Surrogate-model predictions

Fd-3m Ge(110) on Pnnm FeAs2(010)
functional: ML-predicted r2SCAN+rVV10
work of separation: 1.39 J/m²

Pm-3m Pd3Sn(100) on Pm-3m SrTiO3(100)
functional: ML-predicted r2SCAN+rVV10
remark: this method failed a lab check: work of separation
work of separation: 1.85 J/m²

P63/mmc Ti2InN(0001) on P21/m ZrTe3(001)
functional: ML-predicted r2SCAN+rVV10
work of separation: 2.42 J/m²

cubic Fe(110) on top of cubic LiF(100)
functional: ML-predicted r2SCAN+rVV10
remark: this method failed a lab check: work of separation
work of separation: 0.29 J/m²

R-3 NaBiO3(0001) on R-3m Ba3P2O8(0001)
functional: ML-predicted r2SCAN+rVV10
work of separation: 0.93 J/m²

hexagonal C(0001) on top of tetragonal In(110)
functional: ML-predicted r2SCAN+rVV10
work of separation: 0.3 J/m²

P-3m1 Co2AlSi2(01-11) on R-3m Bi2Se3(0001)
functional: ML-predicted r2SCAN+rVV10
remark: this method failed a lab check: work of separation
work of separation: 0.67 J/m²

rhombohedral trifluoride-structured AlF3(01−12)–Na(110) interface
functional: ML-predicted r2SCAN+rVV10
remark: this method failed a lab check: a work of adhesion's change between two substrates
work of separation: 0.73 J/m²